{"compound": "MnPt3Ga2", "space_group": "P4/mmm", "method": "ML-r²SCAN", "largest spin moment within a sphere [μB]": 4.13}
{"compound": "Ta6FeMg2", "space_group": "P-62m", "method": "ML-r²SCAN", "largest spin moment within a sphere [μB]": 0.90}